Estimates, from a fitted model

Columns: ML-estimated α_L [10⁻⁶/K]; ML-estimated mean atomic volume [Å³ per atom]; ML-estimated bulk modulus K [GPa]; ML-estimated enthalpy of formation [eV/atom]; ML-estimated thermal conductivity [W m⁻¹ K⁻¹]
Ce3Sb4 is 14.3 29.9 64 -1.14 1.2
Fe0.38Mn0.62 is 14.1 12.16 120 -0.05 12
BaK0.97Cs0.03F2.8O0.1 is 25.1 20.3 40 -3.61 1.6
ZnAgSb is 20.3 20.9 64 -0.07 19
InZn is 30.6 20.3 53 -0.04 100
Fe0.28Ca0.001CO3.719 is 25.7 14.96 13 -0.68 3.4
Sn0.9B0.1O2 is 4.7 11.63 200 -2.01 24
NiSr2P2 is 16.2 23.3 59 -1.02 12
Rb3Zr2 is 35.0 52.6 9 0.22 5.1
InPW2 is 8.1 16.53 180 -0.11 15
ScBe13 is 9.4 9.08 110 -0.19 74
Be2Ge0.75Si0.25O4 is 5.0 9.30 180 -2.77 11
Ca0.8Zn0.2O is 13.5 13.04 120 -2.98 4.8
CaCu2 is 19.4 18.38 64 -0.13 80
Cl3In is 29.6 26.5 13 -1.40 1.7
NiMg3O4 is 11.6 9.29 160 -2.63 19
Ti6IrSi4 is 9.8 15.01 160 -0.88 8
Pb0.65Cd0.35Te is 18.6 32.1 35 -0.38 0.58
Cs2N is 32.5 37.8 13 -0.22 0.9
La0.96Sr0.04PdO3 is 10.9 12.87 160 -2.24 12
Zn3Sm2La2O9 is 12.0 13.47 130 -3.03 2.0
W3Hf2O13 is -8.3 17.38 80 -2.68 4.3
BIr3 is 6.8 12.28 340 -0.18 17
TiBa3SeS4 is 15.2 28.1 41 -2.14 0.8
Nd2Ag2GeS6 is 11.6 22.0 62 -1.29 0.72
Ta4Ge2C is 7.6 15.06 230 -0.53 10
InAsSe3 is 14.4 25.1 33 -0.36 0.9
Tl0.95I0.05 is 31.3 29.8 31 -0.04 20
RhSi2 is 8.7 14.69 180 -0.50 42
Te2.95S0.05Si2 is 18.3 32.2 16 -0.17 1.8
GeS0.3Se0.7 is 14.1 22.1 38 -0.30 1.4
BeLi2Se2 is 20.1 17.73 43 -1.19 4.3